Estimated by a model fitted to DFT

| Crystal | Space group | Case | Method | Remark | ε(0/+) − Ev [eV] |
|---|---|---|---|---|---|
| polar orthorhombic HfO₂ | Pca2₁ | Ca atom occupying a Hf lattice site complexed with a Ti atom occupying a Hf lattice site | surrogate DFT-HSE06 | shallow levels aren't counted | 0.53 |